A fitted model's guesses for real and hypothetical materials (not calculations):

ML-r2SCAN+rVV10 with HSE06 band edges run on P4/mmm MnPd(001) on Pnnm PtO2(010) (remark: this method failed a lab check) finished: ΦBn = 0.97 eV